Estimated by a model fitted to DFT

ML-predicted DFT-HSE06 run on diamond (C), pair made of a substitutional silver dopant and a fluorine interstitial defect (Ag_C–F_i) finished: association energy (Ag_C′ + F_i′ → (Ag_C–F_i)′′, > 0 is attractive) = 1.26 eV
ML-predicted DFT-HSE06 run on cubic GaAs, pair made of substitutional beryllium on the gallium site and substitutional rhenium on the gallium site (BeGa–ReGa) finished: association energy (Be_Ga′ + Re_Ga^• → (Be_Ga–Re_Ga)^×, > 0 is attractive) = 0.28 eV
ML-DFT-HSE06 run on cubic Sc2O3 (Ia-3, cubic), pair made of substitutional calcium on the scandium site and a nitrogen interstitial defect (Ca_Sc–N_i) (remark: shallow levels aren't counted) finished: (2−/3−) charge transition level above the VBM = 4.52 eV
ML-DFT-HSE06 run on wurtzite GaN (P63mc, hexagonal), pair made of substitutional nickel on the gallium site and substitutional scandium on the gallium site (NiGa–ScGa) finished: association energy (Fermi level at the valence band maximum, > 0 is attractive) = 0.05 eV
ML-DFT-HSE06 run on wurtzite AlN, pair made of substitutional zirconium on the aluminum site and a vanadium interstitial defect (remark: shallow levels aren't counted) finished: (0/1−) charge transition level below the CBM = 0.57 eV
estimated DFT-r2SCAN run on zinc-blende GaP (F-43m, cubic), phosphorus-vacancy-assisted migration of phosphorus-site nitrogen, +1 charge state finished: migration barrier = 2.71 eV
surrogate DFT-r2SCAN run on wurtzite BeO (P63mc, hexagonal), beryllium-vacancy-assisted migration of beryllium-site barium, -2 charge state finished: migration barrier = 2.51 eV
ML-predicted DFT-HSE06 run on monoclinic ZrO2 (P21/c, monoclinic), pair made of substitutional lanthanum on the zirconium site and a nickel interstitial defect (La_Zr–Ni_i) (remark: shallow levels aren't counted) finished: (3+/2+) charge transition level below the CBM = 4.87 eV
estimated DFT-HSE06 run on B1 MgO, pair made of substitutional carbon on the oxygen site and a hydrogen interstitial defect (C_O–H_i) (remark: shallow levels aren't counted) finished: (3+/1+) charge transition level below the CBM = 4.84 eV
ML-estimated DFT-HSE06 run on ordered Hf0.5Zr0.5O2 (Pc, monoclinic), pair made of substitutional phosphorus on the hafnium site and antisite zirconium on the hafnium sublattice (PHf–ZrHf), ordered alloy phase finished: association energy (neutral pair from neutral constituents, > 0 is attractive) = 0.13 eV
ML-estimated DFT-HSE06 run on beta-Si3N4, pair made of antisite silicon on the nitrogen sublattice and a sodium interstitial defect (Si_N–Na_i) (remark: shallow levels aren't counted) finished: (0/2−) charge transition level above the VBM = 5.05 eV
ML-predicted DFT-HSE06 run on hafnon (HfSiO4), pair made of substitutional tantalum on the silicon site and substitutional tungsten on the hafnium site (TaSi–WHf) finished: association energy (Ta_Si^• + W_Hf^•• → (Ta_Si–W_Hf)^•••, > 0 is attractive) = -0.44 eV
surrogate DFT-HSE06 run on cuprite (Cu2O), pair made of substitutional arsenic on the oxygen site and substitutional silicon on the copper site (AsO–SiCu) finished: association energy (As_O^× + Si_Cu^• → (As_O–Si_Cu)^•, > 0 is attractive) = 0.85 eV
surrogate DFT-HSE06 run on 2H-WS2 (P63/mmc, hexagonal), pair made of substitutional magnesium on the tungsten site and a sodium interstitial defect (Mg_W–Na_i) finished: association energy (neutral pair from neutral constituents, > 0 is attractive) = 1.98 eV
ML-DFT-HSE06 run on ceria (CeO2) (Fm-3m), Ti on Ce's site next to interstitial Cu (remark: shallow levels aren't counted) finished: acceptor ionization energy (0/1−) = 3.37 eV
ML-DFT-HSE06 run on zinc-blende Si0.5Ge0.5 (F-43m, cubic), pair made of substitutional oxygen on the silicon site and a silicon monovacancy (OSi–VSi), ordered alloy phase finished: association energy (neutral pair from neutral constituents, > 0 is attractive) = 1.55 eV
ML-estimated DFT-r2SCAN run on rhombohedral LiTaO3 (R3c, rhombohedral), As_i migration, -1 charge state finished: migration barrier = 0.72 eV
ML-DFT-HSE06 run on HfO2 (Pca21, orthorhombic), pair made of substitutional barium on the hafnium site and substitutional iodine on the oxygen site (BaHf–IO) finished: association energy (neutral pair from neutral constituents, > 0 is attractive) = 4.88 eV
ML-DFT-HSE06 run on hexagonal GeO2, pair made of substitutional aluminum on the germanium site and a cobalt interstitial defect (Al_Ge–Co_i) (remark: shallow levels aren't counted) finished: (2+/1+) charge transition level above the VBM = 0.19 eV
ML-estimated DFT-HSE06 run on rhombohedral LaAlO3 (R-3c), Ca on La's site next to Cl on O's site finished: association energy (Ca_La^• + Cl_O^• → (Ca_La–Cl_O)^••, > 0 is attractive) = 0.53 eV
surrogate DFT-HSE06 run on 3C-SiC (F-43m, cubic), Cd_i migration, neutral finished: migration barrier = 1.54 eV
estimated DFT-HSE06 run on InGaZnO4 (P2/m, monoclinic), pair made of substitutional barium on the indium site and substitutional phosphorus on the oxygen site (BaIn–PO), ordered alloy phase finished: association energy (Ba_In′ + P_O^••• → (Ba_In–P_O)^••, > 0 is attractive) = 1.8 eV
ML-predicted DFT-HSE06 run on BN (F-43m), C on B's site next to Cu on B's site finished: association energy (C_B^• + Cu_B^× → (C_B–Cu_B)^•, > 0 is attractive) = 0.52 eV
ML-DFT-r2SCAN run on zinc-blende GaSb (F-43m, cubic), Ni_i migration, +1 charge state finished: migration barrier = 0.24 eV